Surrogate-model predictions for materials that may not exist (not simulated directly):

Q: What does ML-r2SCAN+rVV10 give for the strontium yttrium selenide SrY$_{2}$Se$_{4}$ (P2/m)?
A: The m$_{e}$* is 0.45 m_e.

Task: estimate the ML-DFT-r2SCAN result for the gadolinium hafnium oxide Gd$_{2}$HfO$_{5}$ (Pnma).
Answer: m$_{e}$* 0.92 m_e

Q: What does ML-r2SCAN+U give for double perovskite Ca2MnWO6?
A: The m$_{e}$* is 3.0 m_e.

Task: estimate the ML-r2SCAN+rVV10 result for MgSn$_{3}$Br$_{4}$Cl$_{4}$ (Fmm2).
Answer: m$_{e}$* 0.50 m_e

Q: What does ML-r2SCAN+rVV10 give for Ag2BeSiS4 (Pc)?
A: The m$_{e}$* is 0.28 m_e.

Task: estimate the ML-r2SCAN+U result for the lanthanum barium manganese oxide La$_{2}$BaMnO$_{6}$ (C2/m).
Answer: m$_{e}$* 1.93 m_e

Task: estimate the ML-DFT-r2SCAN result for Rb$_{4}$NdSm$_{3}$Ta$_{2}$Nb$_{6}$O$_{28}$ (P-1).
Answer: m$_{e}$* 4.0 m_e

Task: estimate the ML-r2SCAN+rVV10 result for C$_{6}$H$_{2}$NBr$_{5}$ (Cc).
Answer: m$_{e}$* 3.7 m_e

Q: What does ML-DFT-r2SCAN give for the thallium rubidium iridium fluoride Tl$_{2}$RbIr$_{3}$F$_{12}$ (R-3m)?
A: The m$_{e}$* is 5.6 m_e.

Q: What does ML-r2SCAN+rVV10 give for the barium zirconium titanium oxide Ba$_{4}$Zr$_{3}$TiO$_{12}$ (P4/mmm)?
A: The m$_{e}$* is 0.74 m_e.

Q: What does ML-r2SCAN+rVV10 give for Sr$_{16}$Si$_{3}$GeAs$_{16}$ (I-42d)?
A: The m$_{e}$* is 0.86 m_e.

Task: estimate the ML-r2SCAN+rVV10 result for the silver mercury chloride Ag$_{2}$HgCl$_{4}$ (Cmmm).
Answer: m$_{e}$* 0.35 m_e

Q: What does ML-DFT-r2SCAN give for the potassium plutonium uranium oxide K$_{4}$Pu$_{3}$UO$_{12}$ (Im-3m)?
A: The m$_{e}$* is 4.7 m_e.

Q: What does ML-r2SCAN+rVV10 give for SrScAgTe2S (Cmcm)?
A: The m$_{e}$* is 0.67 m_e.

Q: What does ML-r2SCAN+rVV10 give for the magnesium zinc tin oxide MgZnSnO$_{4}$ (P4$_{1}$22)?
A: The m$_{e}$* is 0.30 m_e.

Task: estimate the ML-DFT-r2SCAN result for Ba2Ag2O5 (Pna21).
Answer: m$_{e}$* 4.1 m_e